Ti2KSe3 [P-6m2, no. 187] by ML-r2SCAN+rVV10 => bulk modulus K 58 GPa
In2Ra5P6 [Pbam, no. 55] by ML-DFT-r2SCAN => bulk modulus K 40.3 GPa
Ga5MgSr6 [Cmmm, no. 65] by ML-DFT-r2SCAN => bulk modulus K 30.1 GPa
GaSr3Ge3 [C2/m, no. 12] by ML-DFT-r2SCAN => bulk modulus K 43.4 GPa
CoEuP [P63/mmc, no. 194] by ML-DFT-PBEsol => bulk modulus K 102 GPa
Ir3CuLa2Ge4 [P-4m2, no. 115] by ML-DFT-r2SCAN => bulk modulus K 143 GPa
Nb4ZnC2P [P-6m2] by ML-DFT-r2SCAN => bulk modulus K 199 GPa
Ta7ThNiLa7O32 [P1, no. 1] by ML-DFT-r2SCAN => bulk modulus K 151 GPa